Estimates for ideal, clean interfaces

Within ML-r2SCAN+rVV10, rhombohedral Sb (0001)/tetragonal ZrS (001) is found to have a work of separation of 0.5 J/m2. a Pb (111)/AlF3 (10−10) stack was studied in ML-r2SCAN+rVV10 (remark: this method failed a lab check: a work of adhesion's change between two substrates), where its work of separation equals 0.2 J/m2.